Output of a DFT surrogate (not first-principles results).

Task: estimate the ML-r2SCANh result for Sr₉Nb₄Mo₄O₃₁ [P1, triclinic].
Answer: total (electronic + ionic) dielectric constant 23

Q: What does ML-r2SCAN+rVV10 give for bilayer Co(OH)₂ (remark: this method failed a lab check)?
A: The interfacial work of separation is 0.62 J/m².

Task: estimate the ML-RPBE result for the (100) surface of Mg3Hf [Pm-3n].
Answer: RPBE-calculated nitrogen adsorption energy ΔE_N* -1.8 eV

Task: estimate the ML-DFT-r2SCAN result for Cs2Te2 [Pbam].
Answer: electronic dielectric permittivity ε_el (r2SCAN meta-GGA) 5.1

Q: What does ML-DFT-HSE06 give for a PdSi₃P₄(001) slab [I4̄2m, tetragonal] (from the bulk band edges)?
A: The valence band maximum below the vacuum level is 5.2 eV.

Q: What does ML-r2SCAN+rVV10 give for Al₇Zn₃Sn₃PO₂₂ [P2₁, monoclinic]?
A: The effective mass of electrons is 0.4 m_0.

Q: What does ML-HSE06 on a learned potential's paths give for Alᵢ migration in ordered Al₀.₁₂₅In₀.₄₃₇₅Ga₀.₄₃₇₅P [C2/m, monoclinic] (ion charge: 3, path: the easiest)?
A: The migration barrier is 1.3 eV.

Task: estimate the ML-DFT-r2SCAN result for YGa on top of c-BN(110).
Answer: interface energy E_int 2.6 J/m²